Machine-learning estimates, not calculations

{"formula": "Al(001) on BiOCl(001) (matlockite structure)", "xc": "estimated r2SCAN+rVV10", "remark": "this method failed a lab check: a work of adhesion's change between two substrates", "work of separation [J m⁻²]": 0.28}
{"formula": "P-3m1 CaZn2P2(0001) on a P-3m1 MgBr2(0001) substrate", "xc": "estimated r2SCAN+rVV10", "work of separation [J m⁻²]": 0.35}
{"formula": "Pm-3m Ca3BiN(100) on a P2/c MgWO4(010) substrate", "xc": "estimated r2SCAN+rVV10", "work of separation [J m⁻²]": 1.27}
{"formula": "Ti(0001)/Ti-terminated Ti3AlC2(0001)", "xc": "estimated r2SCAN+rVV10", "remark": "this method has passed no lab check, and failed one on pairs that react", "work of separation [J m⁻²]": 4.09}
{"formula": "P4/nmm ZrSiS(001) on a Fd-3m YIr2(100) substrate", "xc": "estimated r2SCAN+rVV10", "work of separation [J m⁻²]": 1.88}
{"formula": "Ag(001)/Sr-terminated SrSnO3(010)", "xc": "estimated r2SCAN+rVV10", "remark": "this method failed a lab check: a work of adhesion's change between two substrates", "work of separation [J m⁻²]": 0.84}
{"formula": "Fd-3m HfMo2(110) on an I-4 ZnAl2Se4(001) substrate", "xc": "estimated r2SCAN+rVV10", "remark": "this method failed a lab check: work of separation", "work of separation [J m⁻²]": 2.34}
{"formula": "P63/mmc NbSe2(0001) on an I4/mmm Y2BiO2(103) substrate", "xc": "estimated r2SCAN+rVV10", "work of separation [J m⁻²]": 0.95}
{"formula": "Cmcm TiSi2(001) on Pnma NiGe(011)", "xc": "estimated r2SCAN+rVV10", "work of separation [J m⁻²]": 2.15}
{"formula": "Fd-3m LaMg2(111) on a P-3m1 Ti2O(01-11) substrate", "xc": "estimated r2SCAN+rVV10", "work of separation [J m⁻²]": 2.16}
{"formula": "I4/mmm Cs2HgO2(101) on a P-3m1 MgCl2(0001) substrate", "xc": "estimated r2SCAN+rVV10", "work of separation [J m⁻²]": 0.13}
{"formula": "Mg(0001)/Ta-terminated Ta2B(001)", "xc": "estimated r2SCAN+rVV10", "remark": "this method has passed no lab check, and failed one on pairs that react", "work of separation [J m⁻²]": 2.44}
{"formula": "R3m NiS(11-20) on Cmcm VB(010)", "xc": "estimated r2SCAN+rVV10", "work of separation [J m⁻²]": 3.58}
{"formula": "C2/m Ni3Sn4(100) on a Fm-3m ZrC(100) substrate", "xc": "estimated r2SCAN+rVV10", "work of separation [J m⁻²]": 2.59}
{"formula": "Immm V3B4(001) on an I-42d ZnGeP2(100) substrate", "xc": "estimated r2SCAN+rVV10", "remark": "this method failed a lab check: work of separation", "work of separation [J m⁻²]": 2.91}
{"formula": "Fm-3m HgF2(111) on a P4/mmm K2PdCl4(100) substrate", "xc": "estimated r2SCAN+rVV10", "work of separation [J m⁻²]": 0.35}
{"formula": "F-43m ScNiBi(110) on an Ima2 Ba2In2O5(100) substrate", "xc": "estimated r2SCAN+rVV10", "work of separation [J m⁻²]": 2.52}
{"formula": "Cmc21 K2Se3(110) on a Fm-3m Li2Se(111) substrate", "xc": "estimated r2SCAN+rVV10", "work of separation [J m⁻²]": 0.25}
{"formula": "Pm-3m TmAu(111) on a P-3m1 MgBr2(0001) substrate", "xc": "estimated r2SCAN+rVV10", "remark": "this method failed a lab check: work of separation", "work of separation [J m⁻²]": 0.61}
{"formula": "Pm-3m VIr3(100) on a P6/mmm HfB2(0001) substrate", "xc": "estimated r2SCAN+rVV10", "work of separation [J m⁻²]": 6.93}
{"formula": "P-6m2 MoC(10-11) on an I4/mmm TiGa3(001) substrate", "xc": "estimated r2SCAN+rVV10", "work of separation [J m⁻²]": 4.14}
{"formula": "P63/mmc Ti(0001) on an I41md TaP(103) substrate", "xc": "estimated r2SCAN+rVV10", "work of separation [J m⁻²]": 4.31}
{"formula": "Im-3m Ta(111) on an I4/mcm CoSn2(101) substrate", "xc": "estimated r2SCAN+rVV10", "work of separation [J m⁻²]": 3.35}
{"formula": "Im-3m Cs(110) on a R-3m SrCN2(11-20) substrate", "xc": "estimated r2SCAN+rVV10", "remark": "this method failed a lab check: work of separation", "work of separation [J m⁻²]": 0.46}
{"formula": "Ca(111)/PdSi(111)", "xc": "estimated r2SCAN+rVV10", "remark": "this method has passed no lab check, and failed one on pairs that react", "work of separation [J m⁻²]": 2.39}
{"formula": "I4/mmm La2BiO2(101) on a Pm-3m YbIn(110) substrate", "xc": "estimated r2SCAN+rVV10", "work of separation [J m⁻²]": 1.5}
{"formula": "Ce(001)/KBr(001)", "xc": "estimated r2SCAN+rVV10", "remark": "this method failed a lab check: a work of adhesion's change between two substrates", "work of separation [J m⁻²]": 0.36}
{"formula": "P63/mmc BaAgP(10-10) on a C2/m MgV2O6(001) substrate", "xc": "estimated r2SCAN+rVV10", "work of separation [J m⁻²]": 0.83}
{"formula": "P-6m2 LiPd(10-11) on a Pm-3m LuPd(111) substrate", "xc": "estimated r2SCAN+rVV10", "work of separation [J m⁻²]": 2.5}
{"formula": "P-3m1 TiTe2(0001) on P63/mmc Lu(10-10)", "xc": "estimated r2SCAN+rVV10", "work of separation [J m⁻²]": 1.98}
{"formula": "Pm-3m FeCo(110) on Pm-3m Ti3AlC(110)", "xc": "estimated r2SCAN+rVV10", "work of separation [J m⁻²]": 4.54}
{"formula": "P63/mmc Ti2InN(0001) on a P63/mmc Ti(0001) substrate", "xc": "estimated r2SCAN+rVV10", "work of separation [J m⁻²]": 4.53}